Task: estimate the ML-r2SCAN+rVV10 result for Hf-Nb-Si-O glass (cation ratio Hf:Nb:Si = 60:21:19) (remark: a learned potential made the glass).
Answer: density 6.85 g/cm³